Task: estimate the ML-r2SCAN result for an Y3Pd3Ga8(116) slab in Immm.
Answer: surface formation energy 1.28 J/m2

Q: What does ML-r²SCAN+rVV10 give for melt-quenched amorphous Al0.53Hf0.47O1.73 (remark: a learned potential made the glass)?
A: The energy of formation is -3.48 eV/atom.

Task: estimate the ML-HSE06 + SOC result for the ZnCdSe (Zn content 25%)/AlAsSb (Sb content 81.25%) heterojunction on a (001) AlAs0.1875Sb0.8125 substrate (remark: this method failed a lab check).
Answer: conduction band offset (AlAs0.1875Sb0.8125 relative to Zn0.25Cd0.75Se) 1.09 eV

Task: estimate the ML-r2SCAN result for a-Co0.59Ni0.32Zr0.09 (remark: a learned potential made the glass).
Answer: energy of formation 0.01 eV/atom

Q: What does ML-r2SCAN give for the K impurity in Co at T = 550 K?
A: The Gibbs free energy of grain boundary segregation is -1.88 eV.

Q: What does ML-r²SCAN+rVV10 give for a RbNaPbO3(110) slab in Cmcm?
A: The surface formation energy is 0.57 J/m2.

Task: estimate the ML-r²SCAN+rVV10 result for melt-quenched amorphous zirconium magnesium niobium oxynitride (Zr0.55Mg0.23Nb0.22O1.462N0.279) (remark: a learned potential made the glass).
Answer: energy of formation -3.04 eV/atom

Q: What does ML-r2SCAN give for Sr2TmNbN4 in Pmn21 (remark: without LO-TO splitting)?
A: The highest phonon wavenumber at q = 0 (without LO–TO splitting) is 797 cm-1.

Task: estimate the ML model of the study of a defect (r²SCAN+rVV10, against HSE06's band edges, with one trapped carrier's self-interaction removed) result for a Rh-for-Pt substitution (RhPt) in PdPt4S5 in P42/mmc (remark: further charges may be stable).
Answer: formation energy of the defect with the Fermi level at mid-gap, under growth conditions that favour it 0.36 eV

Task: estimate the ML-HSE06 result for O vacancy in K2ScIO6 in R3 (remark: further charges may be stable).
Answer: donor level (+1/0) above Ev 1.89 eV

Task: estimate the ML-HSE06 result for a CsGaI4(100) slab in P21/c (from the bulk band edges).
Answer: ionization energy 6.56 eV

Q: What does ML-r²SCAN+U give for Lu2Cu3GaO6 in P63/mcm?
A: The bulk modulus B is 147 GPa.

Task: estimate the ML-HSE06 + SOC result for the In0.5625Al0.25Ga0.1875As/In0.1875Al0.375Ga0.4375As heterojunction on a (001) AlP substrate (remark: this method failed a lab check).
Answer: conduction band offset (In0.1875Al0.375Ga0.4375As relative to In0.5625Al0.25Ga0.1875As) 0.32 eV

Q: What does ML-r²SCAN+rVV10 with HSE06 band edges give for monolayer α-In2Se3 (tetrahedral In down) contacted by Ru (10-11) (remark: this method failed a lab check)?
A: The φBn is 0.25 eV.

Task: estimate the ML-r2SCAN result for the (001) surface of HfFe2B4 in Immm.
Answer: work function φ 4.33 eV

Q: What does ML-r2SCAN give for the a-SiO2/scandium oxide/a-HfO2 heterostructure (remark: a learned potential made the glass; this method failed a lab check; the HfO2 is largely crystalline)?
A: The threshold voltage shift is -0.118 V.

Task: estimate the ML-r²SCAN+U result for RbVO(AsO4) in Pnma (calculated at 300 K).
Answer: lattice thermal conductivity κl in the absence of isotopic disorder 1.71 W/m·K

Q: What does ML-r2SCAN give for the ZrSi2/InAlAs2 (110) contact?
A: The interface energy is 0.56 J/m2.

Task: estimate the ML-r²SCAN+rVV10 result for the (121) surface of Si9Ge6Se10S5 in Immm.
Answer: work function φ 4.80 eV

Task: estimate the ML-r²SCAN+rVV10 result for AlTaS4 in P21/c.
Answer: effective mass of electrons 0.48 m_0

Task: estimate the ML-r²SCAN+rVV10 with HSE06 band edges result for a vacancy on the Br sublattice (VBr) in BiOBr in P4/nmm (remark: further charges may be stable).
Answer: acceptor level (0/-1) above Ev 2.98 eV

Q: What does an ML model of the study of adsorption in HSE06+D4 (starting from r²SCAN's structures) give for a TaNi2(20-1) slab in C2/m?
A: The energy of adsorption of sulfur from D4-corrected HSE06 is -2.84 eV.

Task: estimate the ML-r2SCAN result for ZnAlSbSe in Cc.
Answer: clamped-ion permittivity ε∞ computed with the r2SCAN functional 8.5

Q: What does ML-r²SCAN+rVV10 give for melt-quenched amorphous Ta0.48Al0.38Nb0.14O2.12 (remark: a learned potential made the glass)?
A: The mass density (ρ) is 5.85 g/cm3.